ML-HSE06 predicts that a (01-15)-oriented FeCl3 surface (space group R-3) (from the bulk band edges) has an ionisation energy of 8.80 eV.
ML-r2SCAN+rVV10 predicts that PH4Br (space group P-43m) has an electron band mass of 0.44 m_0.
ML-r2SCAN with hybrid band edges gives a film of Nb0.8Hf0.2O2.4 on 4H-SiC (remark: a learned potential made the glass; this method failed a lab check) a conduction-edge offset (barrier for electrons) of -0.13 eV.
ML-r2SCAN gives a (31-1)-oriented Ca4CFe surface (space group C2/m) an electron work function of 2.84 eV.
ML-r2SCAN and r2SCAN+rVV10 predicts that RbBr (space group Pm-3m) has an ε_∞ of 2.81.
ML-r2SCAN with HSE06 band edges gives the Ge(001)/TiAl3 interface (remark: this method failed a lab check) a Schottky barrier height for electrons of 0.43 eV.
ML-r2SCAN predicts that the H-terminated diamond(110)/Zr3Ga2 interface has an interfacial energy σ of 0.79 J m⁻².
ML-r2SCAN+rVV10 predicts that glassy Se53In38Ga9 (remark: a learned potential made the glass) has an elastic modulus (E) of 38.8 GPa.
ML-r2SCAN+rVV10 gives glassy Al2O3–Lu2O3–HfO2–SiO2 (54.2 mol% Al2O3, 12.5 mol% Lu2O3, 25 mol% HfO2, 8.3 mol% SiO2) (remark: a learned potential made the glass) a mass density ρ_m of 5.33 g/cc.
ML-r2SCAN gives Ba6RhPtAu2 (space group Fd-3m) a shear modulus of 10.6 GPa.
ML-r2SCAN with HSE06 band edges gives cadmium on the selenium site (Cd_Se) in CdBeSe2 (space group Pna2_1) (remark: further charges may be stable) an acceptor ionization energy (0/−) of 2.56 eV.
ML-HSE06 predicts that Zr3TiSe8 (space group P1) has an estimated band gap E_g of 0.72 eV.